Estimated by a model fitted to DFT

zinc-blende AlAs, complex of substitutional Re on the Al sublattice and Zn at an Al site | surrogate HSE06 | binding energy for Re_Al(+2) + Zn_Al(-1) → Re_Al–Zn_Al(+1): 0.65 eV
bixbyite Sc2O3, Al on Sc's site next to a vacancy of Sc | ML-predicted HSE06 | binding energy (positive if they attract) (Al_Sc(0) + v_Sc(+1) → Al_Sc–v_Sc(+1)): 0.76 eV
sinoite (Si2N2O), one Ta atom in place of a host Si atom as a nearest neighbour of the C-on-O substitution | ML-predicted HSE06 (remark: shallow levels aren't counted) | ε(-1/-3) referenced to the valence band edge: 6.29 eV
InGaZnO4 in P2/m, complex of manganese substituting for indium and tin in place of one indium atom, an ordered alloy | ML-HSE06 (remark: shallow levels aren't counted) | CBM-referenced depth of ε(+2/+1): 2.43 eV
α-Al2O3, substitutional Sr on the Al site immediately neighbouring C at an interstitial site | estimated HSE06 | neutral-state association energy: 3.79 eV
monoclinic HfO2 in P21/c, 1NN complex of In on the Hf sublattice with P at a site normally held by O | ML-predicted HSE06 (remark: shallow levels aren't counted) | energy of the +2/-2 transition above the valence band top: 2.72 eV
Hf0.5Zr0.5O2 in hafnia's polar orthorhombic form, with Hf and Zr in alternate (001) planes, Y_Zr-K_i pair | ML-estimated HSE06 | binding energy associated with Y_Zr(-1) + K_i(-1) → Y_Zr–K_i(-2): 0.1 eV
monoclinic ZrO2, interstitial Zn atoms, q = +2 | ML-r2SCAN | diffusion barrier: 2.22 eV
diamond (C), substitutional O on the C site next to the Ni_i defect | surrogate HSE06 (remark: shallow levels aren't counted) | +1/0 thermodynamic level (from VBM): 1.89 eV
tetragonal SrTiO3, Ag_Ti-V_Ti pair | ML-predicted HSE06 (remark: shallow levels aren't counted) | ε(0/-1) measured down from the conduction band edge: 2.69 eV
CoSi2, F(Co) diffusing via V(Co), fluorite-type | estimated r2SCAN | activation energy for migration: 3.3 eV
zinc-blende ZnS, 0 state of Sn interstitial | ML-predicted HSE06 | hopping barrier for long-range diffusion: 0.74 eV
CdTe in F-43m, S migration by the interstitial mechanism, zinc-blende, charge -2 | ML-predicted HSE06 | migration energy: 1.06 eV
WC-type TaN, Mn on the N site paired with a N vacancy | surrogate r2SCAN | migration barrier: 4.81 eV
cubic GaP, Mg-on-Ga substitution in the first coordination shell of the Ga monovacancy | surrogate HSE06 | neutral-state association energy: 1.03 eV
β-Si3N4 in P63/m, V_N-O_i complex | ML-estimated HSE06 | fixed-charge binding energy (q = +2): 3.03 eV